Surrogate-model predictions

At the ML-predicted r2SCAN+rVV10 level, Te(10$\bar{1}$0) [P3$_{1}$21] with a Pd$_{3}$B(001) [Pnma] overlayer (remark: this method failed a lab check: work of separation) shows a work of separation per unit area of 1.44 J/m².

At the ML-predicted r2SCAN+rVV10 level, the TiO2-terminated SrTiO$_{3}$(001) (cubic perovskite type)/Sr(111) interface (remark: this method failed a lab check: a work of adhesion's change between two substrates) shows an interface separation energy of 2.09 J/m².

According to ML-predicted r2SCAN+rVV10, the YF$_{3}$(010) (β-YF3 type)/CuPd(110) interface (remark: this method failed a lab check: a work of adhesion's change between two substrates) has an interface separation energy of 0.46 J/m².

At the ML-predicted r2SCAN+rVV10 level, MgH$_{2}$(110) [P4$_{2}$/mnm] with an YAg(100) [Pm$\bar{3}$m] overlayer (remark: this method failed a lab check: work of separation) shows a work of separation per unit area of 1.61 J/m².

According to ML-predicted r2SCAN+rVV10, SnO$_{2}$(100) [P4$_{2}$/mnm] with a Sc$_{2}$O$_{2}$S(0001) [P6$_{3}$/mmc] overlayer has a work of separation per unit area of 1.8 J/m².

At the ML-predicted r2SCAN+rVV10 level, TeO$_{3}$(0001) [R$\bar{3}$c] with a WS$_{2}$(0001) [P6$_{3}$/mmc] overlayer shows a work of separation per unit area of 0.85 J/m².

At the ML-predicted r2SCAN+rVV10 level, CsCuO(110) [Cmcm] with a Ti$_{2}$AlN(0001) [P6$_{3}$/mmc] overlayer (remark: this method failed a lab check: work of separation) shows a work of separation per unit area of 0.63 J/m².

According to ML-predicted r2SCAN+rVV10, cubic GaN(100) on a RbLaS2(10-14) substrate has a work of separation per unit area of 2.13 J/m².

At the ML-predicted r2SCAN+rVV10 level, Pt2Si(100) on a BaSnF6(01-12) substrate (remark: this method failed a lab check: work of separation) shows a work of separation per unit area of 0.52 J/m².

At the ML-predicted r2SCAN+rVV10 level, Pnnm CuSe2(010) on R-3 MgTiO3(01-12) (remark: this method failed a lab check: work of separation) shows a work of separation per unit area of 0.55 J/m².

At the ML-predicted r2SCAN+rVV10 level, Ag(111) [Fm$\bar{3}$m] with a ScB$_{2}$(0001) [P6/mmm] overlayer shows a work of separation per unit area of 2.86 J/m².

At the ML-predicted r2SCAN+rVV10 level, PdAs$_{2}$(100) [Pa$\bar{3}$] with a MoGe$_{2}$(100) [Pnma] overlayer shows a work of separation per unit area of 2.08 J/m².

According to ML-predicted r2SCAN+rVV10, TaSi$_{2}$(10$\bar{1}$0) [P6$_{4}$22] with a NdPt$_{2}$(110) [Fd$\bar{3}$m] overlayer has a work of separation per unit area of 3.81 J/m².

According to ML-predicted r2SCAN+rVV10, Ge$_{2}$Sb$_{2}$Te$_{5}$(0001) [P$\bar{3}$m1] with a Nb(110) [Im$\bar{3}$m] overlayer (remark: this method failed a lab check: work of separation) has a work of separation per unit area of 2.27 J/m².

According to ML-predicted r2SCAN+rVV10, Mg$_{3}$Sb$_{2}$(01$\bar{1}$1) [P$\bar{3}$m1] with a Ta$_{2}$C(10$\bar{1}$0) [P$\bar{3}$m1] overlayer (remark: this method failed a lab check: work of separation) has a work of separation per unit area of 2.43 J/m².

According to ML-predicted r2SCAN+rVV10, Mg$_{2}$GeO$_{4}$(110) [Fd$\bar{3}$m] with a LaInO$_{3}$(100) [Pnma] overlayer has a work of separation per unit area of 3.01 J/m².

According to ML-predicted r2SCAN+rVV10, TaRu(110) [P4/mmm] with a WTe$_{2}$(001) [Pmn2$_{1}$] overlayer has a work of separation per unit area of 1.56 J/m².

At the ML-predicted r2SCAN+rVV10 level, BAsO$_{4}$(100) [I$\bar{4}$] with a HfB$_{2}$(0001) [P6/mmm] overlayer (remark: this method failed a lab check: work of separation) shows a work of separation per unit area of 4.47 J/m².

According to ML-predicted r2SCAN+rVV10, Pd$_{3}$B(001) [Pnma] with a TaB(111) [Cmcm] overlayer has a work of separation per unit area of 4.13 J/m².

At the ML-predicted r2SCAN+rVV10 level, Na$_{2}$Se(110) [Fm$\bar{3}$m] with a LaSb(100) [Fm$\bar{3}$m] overlayer (remark: this method failed a lab check: work of separation) shows a work of separation per unit area of 0.75 J/m².

At the ML-predicted r2SCAN+rVV10 level, BaZrN$_{2}$(001) [P4/nmm] with an Al$_{2}$O$_{3}$(100) [C2/m] overlayer shows a work of separation per unit area of 0.68 J/m².

According to ML-predicted r2SCAN+rVV10, ZnTe(110) [F$\bar{4}$3m] with a LuRh$_{2}$(110) [Fd$\bar{3}$m] overlayer (remark: this method failed a lab check: work of separation) has a work of separation per unit area of 1.9 J/m².

According to ML-predicted r2SCAN+rVV10, SnF$_{3}$(100) [Fm$\bar{3}$m] with a NiSi(111) [Pnma] overlayer (remark: this method failed a lab check: work of separation) has a work of separation per unit area of 0.87 J/m².

According to ML-predicted r2SCAN+rVV10, LiGa(110) [Fd$\bar{3}$m] with a LaBi(100) [Fm$\bar{3}$m] overlayer has a work of separation per unit area of 0.9 J/m².

At the ML-predicted r2SCAN+rVV10 level, the ZnTiO$_{3}$(0001) (ilmenite type)/Al(001) interface (remark: this method failed a lab check: a work of adhesion's change between two substrates) shows an interface separation energy of 1.06 J/m².

At the ML-predicted r2SCAN+rVV10 level, I4/m Nb5Se4(100) on P6/mmm TaB2(10-11) shows a work of separation per unit area of 0.9 J/m².

At the ML-predicted r2SCAN+rVV10 level, Immm Nb3B4(001) on F-43m ErAuSn(110) (remark: this method failed a lab check: work of separation) shows a work of separation per unit area of 3.08 J/m².

According to ML-predicted r2SCAN+rVV10, LuPO$_{4}$(110) [I4$_{1}$/amd] with an AlGaN$_{2}$(100) [Pmc2$_{1}$] [wurtzite (11-20)] overlayer has a work of separation per unit area of 1.18 J/m².

According to ML-predicted r2SCAN+rVV10, P4/mmm CoPt(001) on Pna21 MgSiN2(100) (remark: this method failed a lab check: work of separation) has a work of separation per unit area of 2.65 J/m².

At the ML-predicted r2SCAN+rVV10 level, Si$_{2}$N$_{2}$O(110) [Cmc2$_{1}$] with a CuAl(10$\bar{1}$) [C2/m] overlayer (remark: this method failed a lab check: work of separation) shows a work of separation per unit area of 1.86 J/m².

At the ML-predicted r2SCAN+rVV10 level, Gd$_{2}$Ti$_{2}$O$_{7}$(100) [Fd$\bar{3}$m] with a TaC(100) [Fm$\bar{3}$m] overlayer (remark: this method failed a lab check: work of separation) shows a work of separation per unit area of 1.37 J/m².

According to ML-predicted r2SCAN+rVV10, Li$_{2}$CN$_{2}$(101) [I4/mmm] with a Cu(111) [Fm$\bar{3}$m] overlayer (remark: this method failed a lab check: work of separation) has a work of separation per unit area of 0.56 J/m².